A fitted model's guesses for real and hypothetical materials

Ni6V7 [R-3m]; ML-r²SCAN; hydrostatic bulk modulus: 203 GPa
HgAg2CuGa4Se8 [P2_1/c]; ML-r2SCAN+rVV10; hydrostatic bulk modulus: 44 GPa
InCoPtLa [F-43m]; ML-r²SCAN; hydrostatic bulk modulus: 96 GPa
Ni5Ag4 [I4/mmm]; ML-r²SCAN; hydrostatic bulk modulus: 144 GPa
NbY3O7 [P-1]; ML-r²SCAN; hydrostatic bulk modulus: 157 GPa
MnAs2Se4 [C2/m]; ML-r2SCAN+rVV10; hydrostatic bulk modulus: 26 GPa
Sb2CoF8 [C2/m]; ML-r2SCAN+rVV10; hydrostatic bulk modulus: 31 GPa
AlLa3CaSi3 [Pmm2]; ML-r²SCAN; hydrostatic bulk modulus: 61 GPa
Ir4Hf3La9Sr4 [Imma]; ML-r²SCAN; hydrostatic bulk modulus: 34 GPa
SiSn5As3S6 [Cmcm]; ML-r2SCAN+rVV10; hydrostatic bulk modulus: 40 GPa
Ba4Sr4MnAg2MoO13 [P-1]; ML-r2SCAN+U; hydrostatic bulk modulus: 87 GPa
C4H6N4 [C2/c]; ML-r2SCAN+rVV10; hydrostatic bulk modulus: 18 GPa
YSr3SbO7 [I4mm]; ML-r2SCAN+U; hydrostatic bulk modulus: 113 GPa
ScZr4Cu5 [P4/mmm]; ML-r²SCAN; hydrostatic bulk modulus: 118 GPa
PdTiIrP2 [I-4m2]; ML-r²SCAN; hydrostatic bulk modulus: 189 GPa
CrAl2YS6 [R3]; ML-r²SCAN; hydrostatic bulk modulus: 91 GPa
AgSbCr4Se8 [F-43m]; ML-r²SCAN; hydrostatic bulk modulus: 70 GPa
Li5Cs3Fr2S5 [P2_1/c]; ML-r²SCAN; hydrostatic bulk modulus: 24 GPa
Zn4Ga7Al [P-3m1]; ML-r²SCAN; hydrostatic bulk modulus: 68 GPa
BaSF [C2/m]; ML-r²SCAN; hydrostatic bulk modulus: 48 GPa
NaAsN2 [I-42d]; ML-r²SCAN; hydrostatic bulk modulus: 98 GPa
Cu3Mn3N2O14 [P2_1]; ML-r2SCAN+U; hydrostatic bulk modulus: 78 GPa
Mg3Pt3Al [Cmmm]; ML-r²SCAN; hydrostatic bulk modulus: 115 GPa
Ir3MgLa5O16 [P-1]; ML-r²SCAN; hydrostatic bulk modulus: 145 GPa
AlZr10Sb6 [P-31m]; ML-r²SCAN; hydrostatic bulk modulus: 118 GPa
AuTbGe3 [I4mm]; ML-r²SCAN; hydrostatic bulk modulus: 88 GPa
CaMn2Ge4O12 [C2]; ML-r2SCAN+U; hydrostatic bulk modulus: 115 GPa
C10H14B2Cl4MnV2O4 [P-1]; ML-r2SCAN+rVV10; hydrostatic bulk modulus: 16 GPa
Ti7CeO16 [I4_122]; ML-r²SCAN; hydrostatic bulk modulus: 184 GPa
VZrBa2O6 [P2_1/c]; ML-r2SCAN+U; hydrostatic bulk modulus: 159 GPa
GeAs4O7 [P-3m1]; ML-r2SCAN+rVV10; hydrostatic bulk modulus: 21 GPa
Nb6Mn2C [I4/mmm]; ML-r²SCAN; hydrostatic bulk modulus: 170 GPa